| formula | space group | system | functional | formation energy of a close antisite pair [eV] |
|---|---|---|---|---|
| Al16Co15Ge4Os5 | Imma | pair of Al_Co and Co_Al antisite defects, charge: 0 | ML-r2SCAN meta-GGA | 0.73 |